Properties predicted by machine learning for materials that may not exist.

Task: estimate the ML-r2SCAN meta-GGA result for Sc6As3P2Se (#12).
Answer: θ_Debye 471 K

Q: What does ML-r2SCAN meta-GGA give for Y3AgSiS7 (#173)?
A: The θ_Debye is 352 K.